Estimates, from a fitted model

Table. ML-estimated incompressibility [GPa].
BeYb2O4 is 154
Ce0.95La0.05SiO4 is 163
Fe2Ce2Si2Te11 is 36.0
Bi2Mg is 37.7
Cd6FeAs4O17 is 98
BaGaSe3 is 32.9
Tl2S3 is 23.9
SrMgC2O6 is 83
Ag3CaKTe3 is 33.7
AgAs2 is 65
Mn7N3 is 143
Al12Se is 73
V2BaS is 70
KSbTe2 is 24.1
LaEuGe3 is 62
LiAg3Rh2Te6 is 58
Bi3Pd is 54
NbBrF8 is 11.4
Mo5GeB2 is 272
B12Ru4Y is 246
tetragonal Ru2MgP2 (space group No. 139) is 149
Cu3KSb3O8F6 is 66
Fe2InTa is 175
GdHg0.94Cd0.06 is 60
Fe0.95Mn0.05 is 155
Ho5In4Fe2 is 74
orthorhombic Si5W6 (space group No. 72) is 264
NiBa2H6 is 36.1
Hf2Sm2O7 is 175
Cr3GaCo2 is 181
Be3.8Zn0.2Si2O9H2 is 87
BiGa6AlTe10Se2 is 31.9